Gd₃As₅O₁₂(110) slab (I-43m), from the bulk band edges / ML-HSE / IP 6.56 eV
SiO₂-Al₂O₃-TiO₂ glass (molar ratio 73:12.4:14.6) / ML-r2SCAN+rVV10 (remark: a learned potential made the glass) / per-atom formation energy -3.02 eV atom⁻¹
MgTi₂Si₃(131) slab (Cmmm) / an ML model of the study of adsorption in HSE06 (starting from r2SCAN's structures) / adsorption energy E_ads of O at the HSE06 level -1.95 eV
SrO-Al₂O₃-SiO₂ glass (molar ratio 53.3:18.3:28.4) / ML-r²SCAN (remark: a learned potential made the glass) / ΔE_form -3.19 eV atom⁻¹
Pu₂Lu₂O₇(001) slab (P2₁), from the bulk band edges / ML-HSE / IP 6.37 eV
Zn₈Te₇Se (P-42m) / ML-r2SCAN+rVV10 / G 25.4 GPa
GeIn2Cl4 (Pbam) / ML-r2SCAN+rVV10 / average electron effective mass 0.50 m_e
amorphous B73Ba20Y7 oxynitride with 43% N / ML-r2SCAN with HSE06's shift (remark: a learned potential made the glass; this method failed a lab check) / predicted optical gap E_opt from Tauc extrapolation 4.55 eV